Estimated by a model fitted to DFT

Fd-3m LiGa(110) on P213 PdGa(110) was studied in ML-r2SCAN+rVV10, where its ideal work of separation equals 2.14 J/m2.
Within ML-r2SCAN+rVV10, an YPt3(100)/FeSi(110) stack (remark: this method failed a lab check: work of separation) is found to have an ideal work of separation of 4.36 J/m2.
Within ML-r2SCAN+rVV10, a Ru2Si(001)/Si(110) stack (remark: this method failed a lab check: work of separation) is found to have an ideal work of separation of 4.59 J/m2.
a SiTe2(0001)/YF3(101) stack was studied in ML-r2SCAN+rVV10 (remark: this method failed a lab check: work of separation), where its ideal work of separation equals 0.24 J/m2.
a TaAs(001)/CaGeN2(001) stack was studied in ML-r2SCAN+rVV10 (remark: this method failed a lab check: work of separation), where its ideal work of separation equals 3.25 J/m2.
an InNbO4(010)/LiO(0001) stack was studied in ML-r2SCAN+rVV10, where its ideal work of separation equals 1.08 J/m2.
Within ML-r2SCAN+rVV10, a Ta3AlC2(0001)/YIr2(111) stack is found to have an ideal work of separation of 4.55 J/m2.
an ErMg(110)/Ta2N(10-10) stack was studied in ML-r2SCAN+rVV10, where its ideal work of separation equals 3.26 J/m2.
a TaSi2(0001)/PbS(100) stack was studied in ML-r2SCAN+rVV10 (remark: this method failed a lab check: work of separation), where its ideal work of separation equals 1.48 J/m2.
Within ML-r2SCAN+rVV10, a V5Si3(110)/MgSe2(110) stack (remark: this method failed a lab check: work of separation) is found to have an ideal work of separation of 2.78 J/m2.
Within ML-r2SCAN+rVV10, a TaB(010)/BaMg2P2(0001) stack (remark: this method failed a lab check: work of separation) is found to have an ideal work of separation of 2.07 J/m2.
a NdTe(100)/AuSn(10-10) stack was studied in ML-r2SCAN+rVV10, where its ideal work of separation equals 1.14 J/m2.